ML estimates for known or invented materials (not first-principles results)

Compound & Space group & Method & Remark & Result \\
\hline
melt-quenched amorphous Sb–Te–Se (6 at.% Sb, 76 at.% Te and 18 at.% Se) & - & ML-r2SCAN+rVV10 & a learned potential made the glass & density 5.60 g/cc \\
melt-quenched amorphous TaTiNbLaOx (Ta:Ti:Nb:La = 61:18:12:9) & - & ML-r2SCAN+rVV10 & a learned potential made the glass & formation energy -3.13 eV/atom \\
Ce5GaBi4S5 & Pm & ML-r2SCAN meta-GGA & - & modulus of elasticity in shear 32.3 GPa \\
amorphous B41Te59 & - & ML-r2SCAN meta-GGA & a learned potential made the glass & total dielectric constant (electronic + ionic) 14.1 \\
amorphous In0.7Hf0.3Se1.65 on GaSb & - & ML-r2SCAN with hybrid band edges & a learned potential made the glass; this method failed a lab check & ΔE_c (In0.7Hf0.3Se1.65 relative to GaSb) 0.90 eV \\
6H SiC(10-10)/rhombohedral NaInS2(10-14) heterostructure, lattice match 2 & - & ML-r2SCAN+rVV10 with HSE06 band edges & - & valence band discontinuity ΔE_v (positive if higher in SiC) 0.60 eV \\
LaGaO3(100) (orthorhombic perovskite type) covered by AgMg(110) & - & ML-r2SCAN+rVV10 & this method failed a lab check & work of interfacial separation per unit area 1.44 J/m^2 \\
β-Al1.5In0.25Ga0.25O3/β-AlInxGa1−xO3 (x = 0.5) on a (010) β-AlGaO3 substrate & - & an ML model of a dielectric-dependent hybrid+SOC & this method failed a lab check & valence band discontinuity ΔE_v (positive if higher in β-Al1.5In0.25Ga0.25O3) -0.20 eV \\